Surrogate-model predictions

When RbCaF<sub>3</sub>(110) (Pm-3m)/YF<sub>3</sub>(010) (Pnma) is calculated with surrogate r2SCAN+rVV10, the work of separation is 1.05 J/m².
We ran surrogate r2SCAN+rVV10 on LaPb<sub>3</sub>(111) (Pm-3m)/HfO<sub>2</sub>(100) (Pca2<sub>1</sub>) (remark: this method failed a lab check: work of separation) and found that its work of separation is 0.86 J/m².
We ran surrogate r2SCAN+rVV10 on P63/mmc BaNiO3(10-10) on Fd-3m MgAl2O4(111) and found that its work of separation is 2.32 J/m².
We ran surrogate r2SCAN+rVV10 on SiO<sub>2</sub>(101) (I-42d)/Fe<sub>2</sub>O<sub>3</sub>(0001) (R-3c) and found that its work of separation is 2.45 J/m².
We ran surrogate r2SCAN+rVV10 on NiSi(111) (Pnma)/Bi<sub>2</sub>Ir<sub>2</sub>O<sub>7</sub>(110) (Fd-3m) and found that its work of separation is 3.58 J/m².
When C2/c GdNbO4(110) on F-43m TiPtGe(110) is calculated with surrogate r2SCAN+rVV10, the work of separation is 1.87 J/m².
When Y<sub>4</sub>C<sub>5</sub>(100) (Pbam)/Pt<sub>2</sub>Si(101) (I4/mmm) is calculated with surrogate r2SCAN+rVV10, the work of separation is 2.08 J/m².
When NiSi(111) (Pnma)/YH<sub>2</sub>(111) (Fm-3m) is calculated with surrogate r2SCAN+rVV10, the work of separation is 2.51 J/m².